Estimated by a model fitted to DFT

P4/mmm TaRu(110) on P6222 NbGe2(0001) by surrogate r²SCAN+rVV10 -> interfacial work of separation 4.13 J m-2
Pt2Si (101)/SrBr2 (100) interface by surrogate r²SCAN+rVV10 (remark: this method failed a lab check: work of separation) -> interfacial work of separation 0.77 J m-2
Ti(0001) on PbF2(110) (fluorite structure) by surrogate r²SCAN+rVV10 (remark: this method failed a lab check: a work of adhesion's change between two substrates) -> interfacial work of separation 2.84 J m-2
Y (0001) on an Al-ended Ti2AlC (0001) (211 MAX type) substrate by surrogate r²SCAN+rVV10 (remark: this method has passed no lab check, and failed one on pairs that react) -> interfacial work of separation 2.67 J m-2